Task: estimate the ML-DFT-HSE06 result for Sr<sub>16</sub>Al<sub>24</sub>O<sub>49</sub>Se<sub>3</sub> (F-43m, No. 216).
Answer: high-frequency dielectric constant ε<sub>∞</sub> 2.73

Task: estimate the ML-DFT-r2SCAN result for YHfC<sub>2</sub>(10-14) surface (R-3m, No. 166).
Answer: r²SCAN ΔE<sub>ads</sub>(Cl) -2.19 eV

Q: What does ML-DFT-r2SCAN give for Zr<sub>18</sub>Cr<sub>3</sub>FeCo<sub>2</sub>Si<sub>3</sub>(113) surface (Fmm2, No. 42)?
A: The r²SCAN ΔE<sub>ads</sub>(Cl) is -3.07 eV.

Task: estimate the ML-r²SCAN and r²SCAN+rVV10 result for SnSiS<sub>3</sub> (P2<sub>1</sub>/c, No. 14).
Answer: static dielectric constant 19.0

Q: What does an ML model of a dielectric-dependent hybrid with spin–orbit coupling give for NaSbO3/Ba0.5Pb0.5HfO3 on LuAlO3(001) (remark: this method failed a lab check)?
A: The CBO (Ba<sub>0.5</sub>Pb<sub>0.5</sub>HfO<sub>3</sub> relative to NaSbO<sub>3</sub>) is 1.68 eV.

Task: estimate the ML-DFT-r2SCAN result for Sc<sub>4</sub>NbP<sub>5</sub> (P6<sub>3</sub>/mmc, No. 194).
Answer: G-modulus 77 GPa

Q: What does ML-r²SCAN+rVV10 give for Zr<sub>0.32</sub>Y<sub>0.31</sub>La<sub>0.21</sub>Hf<sub>0.16</sub>O<sub>1.74</sub> glass (remark: a learned potential made the glass)?
A: The E is 117 GPa.

Task: estimate the ML-r²SCAN+U result for BiCo(PO4)2 (P-3m1).
Answer: effective mass of a hole (m*<sub>h</sub>) 2.88 m0

Task: estimate the ML-r²SCAN+rVV10 result for CuAuIn<sub>2</sub>Te<sub>4</sub> (I-4, No. 82).
Answer: compression modulus 51.3 GPa

Task: estimate the ML-r²SCAN+rVV10 result for CaLa<sub>2</sub>Sn<sub>4</sub>Ge<sub>2</sub>S<sub>6</sub> (P4mm, No. 99).
Answer: plasma energy ħω_p 3.82 eV

Q: What does ML-r²SCAN+rVV10 give for C2 Ni5Ge3(001) on R-3m B6P(0001) (remark: this method failed a lab check)?
A: The ideal work of separation is 3.67 J m-2.

Task: estimate the ML-r²SCAN with hybrid band edges result for a-Zr<sub>0.6</sub>N<sub>0.4</sub>O<sub>2.2</sub> in contact with 4H-SiC (remark: a learned potential made the glass; this method failed a lab check).
Answer: CBO (Zr<sub>0.6</sub>N<sub>0.4</sub>O<sub>2.2</sub> relative to 4H-SiC) 0.41 eV

Q: What does an ML model of the bands' velocities (r²SCAN, with PBEsol's spin-orbit correction) give for CaAc<sub>6</sub>Sn<sub>6</sub>Se<sub>9</sub> (Pna2<sub>1</sub>, No. 33)?
A: The Drude plasma frequency calculated with r2SCAN is 2.83 eV.

Task: estimate the ML-r²SCAN with hybrid band edges result for amorphous Ta0.9Er0.1O2.4 on GaAs (remark: a learned potential made the glass; this method failed a lab check; 4f levels left out).
Answer: CBO (Ta<sub>0.9</sub>Er<sub>0.1</sub>O<sub>2.4</sub> relative to GaAs) 1.23 eV

Q: What does ML-r²SCAN+rVV10 give for H<sub>30</sub>C<sub>29</sub>BrO<sub>7</sub> (Cm, No. 8)?
A: The conduction-band effective mass is 13.1 m0.

Task: estimate the ML-r²SCAN+rVV10 result for Bi19SO7F50 (I41/acd).
Answer: ΔH<sub>f</sub> -2.38 eV/atom

Task: estimate the ML-DFT-r2SCAN result for AlLu on amorphous ZrO2 (remark: a learned potential made the glass).
Answer: unrelaxed W<sub>sep</sub> 3.70 J m-2

Q: What does ML-DFT-r2SCAN give for YMg<sub>12</sub> (I4/mmm, No. 139)?
A: The predicted bandgap energy is 0.00 eV.

Q: What does ML-r²SCAN+rVV10 give for LuNb<sub>6</sub>Cl<sub>18</sub> (R-3, No. 148)?
A: The effective mass of a hole (m*<sub>h</sub>) is 8.3 m0.

Q: What does ML-DFT-HSE06 give for TlAgTe<sub>2</sub>O<sub>8</sub> (P2/c, No. 13)?
A: The predicted bandgap energy is 0.92 eV.

Task: estimate the ML-r²SCAN+U result for GaAuO<sub>2</sub>(01-12) surface (R-3m, No. 166).
Answer: ionization potential 5.10 eV

Q: What does ML-DFT-r2SCAN give for CoLa on top of a-HfO<sub>2</sub> (remark: a learned potential made the glass; this method failed a lab check)?
A: The Φ<sub>m</sub>,eff is 3.30 eV.

Q: What does ML-r²SCAN+rVV10 give for Ta<sub>0.48</sub>Ca<sub>0.29</sub>Hf<sub>0.23</sub>O<sub>1.95</sub> glass (remark: a learned potential made the glass)?
A: The E is 96 GPa.

Task: estimate the ML-DFT-r2SCAN result for Y<sub>4</sub>Ga<sub>12</sub>Sn (Im-3m, No. 229).
Answer: G-modulus 24.0 GPa

Task: estimate the ML-DFT-r2SCAN result for a neutral vacancy on the W sublattice in BaZrWO<sub>6</sub> (P-31c, No. 163) (tungsten chemical potential at its upper limit).
Answer: defect formation energy 14.96 eV

Task: estimate the ML-DFT-r2SCAN result for Sr<sub>7</sub>Al<sub>4</sub>Sn<sub>9</sub>(110) surface (Fmm2, No. 42).
Answer: E<sub>surf</sub> 0.59 J m-2

Q: What does ML-DFT-r2SCAN give for Zn<sub>4</sub>P<sub>6</sub>N<sub>12</sub>Se (P1, No. 1)?
A: The r2SCAN high-frequency relative permittivity is 4.38.

Q: What does an ML model of a dielectric-dependent hybrid with spin–orbit coupling give for the junction between La<sub>0.5</sub>Y<sub>0.5</sub>LuO<sub>3</sub> and lanthanum scandate on a (001) Ba<sub>0.5</sub>Ca<sub>0.5</sub>HfO<sub>3</sub> substrate (remark: this method failed a lab check)?
A: The VBO (La<sub>0.5</sub>Y<sub>0.5</sub>LuO<sub>3</sub> relative to LaScO<sub>3</sub>) is 0.37 eV.

Task: estimate the ML-RPBE result for Ti<sub>2</sub>Be<sub>3</sub>Sb(11-20) surface (P-3m1, No. 164).
Answer: E<sub>ad</sub> of O using RPBE -2.67 eV

Q: What does ML-DFT-r2SCAN give for Pt<sub>5</sub>Au<sub>7</sub>(001) surface (C2/m, No. 12)?
A: The E<sub>surf</sub> is 1.14 J m-2.

Q: What does ML-DFT-r2SCAN give for BiNbO<sub>3</sub>(11-2) surface (P2<sub>1</sub>/c, No. 14)?
A: The E<sub>surf</sub> is 0.65 J m-2.

Task: estimate the ML-DFT-r2SCAN result for a neutral vacancy on the Pd sublattice in Mg<sub>24</sub>Pd<sub>15</sub>Zn<sub>10</sub> (R3m, No. 160) (palladium chemical potential at its upper limit).
Answer: defect formation energy 0.72 eV